Machine-learning estimates, not calculations

compound  functional  remark  work of separation [J/m²]
Pm-3m TiIr3(110) on P42/nmc Nb4O5(100)  estimated r²SCAN+rVV10  -  4.6
P6/mmm LaGa2(10-12) on Fm-3m SrS(100)  estimated r²SCAN+rVV10  this method failed a lab check: work of separation  0.9
Tl(10-10) (P63/mmc) on InI(001) (Cmcm)  estimated r²SCAN+rVV10  this method failed a lab check: work of separation  0.44
InGaO3(0001) (P63/mmc) on CrBr3(0001) (R-3)  estimated r²SCAN+rVV10  -  0.28
Zn(0001) on TiO2-ended BaTiO3(001) (cubic perovskite structure)  estimated r²SCAN+rVV10  this method failed a lab check: a work of adhesion's change between two substrates  0.81
P6/mmm TaB2(0001) on R-3m SrCeN2(10-14)  estimated r²SCAN+rVV10  this method failed a lab check: work of separation  2.12
Fm-3m Al(110) on Pnma YFeO3(001)  estimated r²SCAN+rVV10  this method failed a lab check: work of separation  2.34
Fm-3m Co2MnSi(110) on Fddd RuAl2(111)  estimated r²SCAN+rVV10  this method failed a lab check: work of separation  3.31
TaN-terminated Ta2N(10−11)–Ca(001) interface  estimated r²SCAN+rVV10  this method has passed no lab check, and failed one on pairs that react  1.91
GdSb(100) (Fm-3m) on MgTe(10-10) (P63mc)  estimated r²SCAN+rVV10  this method failed a lab check: work of separation  0.65
Sn(110) (I41/amd) on NiGe(101) (Pnma)  estimated r²SCAN+rVV10  -  2.02
Ni3Si(111) (Pm-3m) on VB2(10-12) (P6/mmm)  estimated r²SCAN+rVV10  -  4.24